Surrogate-model predictions

Fd-3m NdPt2(110) on Pbcn CaNb2O6(010) by ML-estimated r2SCAN+rVV10 (remark: this method failed a lab check: work of separation) → ideal work of separation 1.61 J m⁻²
Fm-3m K2S(110) on I-42d CuAlS2(110) by ML-estimated r2SCAN+rVV10 → ideal work of separation 0.76 J m⁻²
film of Ti3InN(100) on Y2C3(100) by ML-estimated r2SCAN+rVV10 → ideal work of separation 3.21 J m⁻²
RuAl(110) on Ni2Si(100) (Co2Si structure) by ML-estimated r2SCAN+rVV10 (remark: this method has passed no lab check, and failed one on pairs that react) → ideal work of separation 3.77 J m⁻²
film of BaS(100) on BaBr2(100) by ML-estimated r2SCAN+rVV10 → ideal work of separation 0.29 J m⁻²
film of Ni(111) on MgV2O6(001) by ML-estimated r2SCAN+rVV10 (remark: this method failed a lab check: work of separation) → ideal work of separation 1.33 J m⁻²
Pm-3m TmIn3(110) on P4/nmm TaMoN(001) by ML-estimated r2SCAN+rVV10 → ideal work of separation 1.63 J m⁻²
film of K(100) on Sc2C(0001) by ML-estimated r2SCAN+rVV10 → ideal work of separation 0.71 J m⁻²